Values estimated by a neural network (not first-principles results):

[ML-HSE06 hybrid DFT] Sr7Al4Ga2As10 (P3), (12-30) surface, from the bulk band edges: VBM depth below vacuum = 3.75 eV
[ML-HSE06 hybrid DFT] Ca2SnTe2 (C2/m): predicted electronic band gap = 0.41 eV
[ML-r2SCAN meta-GGA] Y8SnTa3O21 (C2): clamped-ion permittivity ε_∞ computed with the r2SCAN functional = 4.44
[ML-r²SCAN+rVV10 with HSE06 band edges] cubic CdS(110) covered by SrHfO3(010): valence band offset ΔE_v (positive if lower in CdS) = -1.43 eV
[ML-r2SCAN meta-GGA] Zr5Pb3 on a GaSb(100) substrate: γ_int = -0.11 J/m2
[ML-r²SCAN+rVV10] LiSc2Te4 (R-3m): incompressibility = 32.1 GPa
[ML-r²SCAN+rVV10] amorphous 22In2O3·42.7SnO2·35.4ZnO (remark: a learned potential made the glass): formation energy per atom = -1.72 eV per atom
[ML-r²SCAN+rVV10] Sr4Cu (Pm-3m): predicted electronic band gap = 0.00 eV
[ML-r²SCAN+rVV10] a-Ge44Te23S33 (remark: a learned potential made the glass): ρ = 4.33 g/cm3
[ML-r2SCAN meta-GGA] La2ScSn3 (Cm): plasma frequency = 2.15 eV
[ML-r2SCAN meta-GGA] NbMnFeAl (F-43m), neutral Fe vacancy, Fe-rich: defect formation energy = 1.03 eV
[ML-r2SCAN meta-GGA] La (P63/mmc), dilute Bi impurity: enthalpy of dissolution of the solute from its elemental form = -2.14 eV
[ML-r²SCAN+D3] a-Ga4Ge10Sb18Se68 (remark: a learned potential made the glass): formation energy per atom = -0.18 eV per atom
[ML-r2SCAN meta-GGA] LaTiNbO6 (P-31c): incompressibility = 147 GPa
[ML-r²SCAN+rVV10] Cd3Te2Br2 (C2), (011) surface: specific surface energy = 0.29 J/m2
[ML-r2SCAN meta-GGA] Hf on a c-BN(001) substrate: γ_int = 1.30 J/m2